Neural-network predictions for real and hypothetical materials (not calculations).

formula  theory  unrelaxed work of separation [J/m²]
ZrSiS contact to ML MoS<sub>2</sub>  ML-r2SCAN+rVV10  0.30
monolayer HfSe2 on Mo(110)  ML-r2SCAN+rVV10  1.57
monolayer MoSi2N4 on NiTe2  ML-r2SCAN+rVV10  0.29
Bi (0001) contact to ML ZrS<sub>2</sub>  ML-r2SCAN+rVV10  0.35
monolayer GeS on Pb(100)  ML-r2SCAN+rVV10  0.42
Fe (100) contact to ML ZrSe<sub>2</sub>  ML-r2SCAN+rVV10  1.62
monolayer Bi2Te3 on Zn(0001)  ML-r2SCAN+rVV10  0.45
Sn (100) contact to ML BiOBr  ML-r2SCAN+rVV10  0.28
1T-TaS<sub>2</sub> contact to ML h-BN  ML-r2SCAN+rVV10  0.28
Au (110) contact to ML ZrSe<sub>3</sub>  ML-r2SCAN+rVV10  1.08
Pd (100) contact to ML Sb<sub>2</sub>Te<sub>3</sub>  ML-r2SCAN+rVV10  2.36
monolayer MoSSe (S side down) on PtTe  ML-r2SCAN+rVV10  0.34
Pd (110) contact to ML PtTe<sub>2</sub>  ML-r2SCAN+rVV10  2.11
Ru (10-11) contact to ML α-In<sub>2</sub>Se<sub>3</sub> (octahedral In down)  ML-r2SCAN+rVV10  3.69
monolayer MoSi2N4 on TaN(100)  ML-r2SCAN+rVV10  0.85
Cr (100) contact to ML HfS<sub>2</sub>  ML-r2SCAN+rVV10  3.32